Approximate values: calculated results with some random noise added.

For reference, the approximate r2SCAN meta-GGA E_seg (from bulk Si) for interstitial copper at the interface of Si0.5Ge0.5 grown on (111)-oriented silicon (0.65 × 10¹⁴ atoms per square centimeter) (remark: another sort of site lies lower; the alloy is an ordered stand-in) is about 0.05 eV.
The approximate HSE06 hybrid DFT value of the donor ionization energy (+/0) for interstitial H next to interstitial H in Cu2O (Pn-3m) is 1.74 eV.
For the valence band step from SrIn2P2 to BiF3 for BiF3(101) on a SrIn2P2(0001) substrate, the approximate r²SCAN+rVV10 with HSE06 band edges value is about -4.72 eV.
In the case of an amorphous Zr0.50Si0.50 contact on Si (sample 2) with P at void site 2 of the film, next to 3 Zr and 3 Si atoms, the ΦBn shift from approximate r²SCAN (Ansatz, on VASP's structure, k points: 4) is about 0.24 eV.
[approximate PBE0] The Eb (energy released on pairing) for B_Mg[+] + N_O[−] -> (B_Mg–N_O)[0] for the B_Mg–N_O pair in cubic magnesia (MgO) (Fm-3m) is about 1.87 eV.
